# Neural-network predictions for materials that may not exist

According to ML-r²SCAN, the barium strontium platinum oxide BaSr7Pt4O12 (space group C2/c) has an electronic permittivity by r2SCAN of 5.12.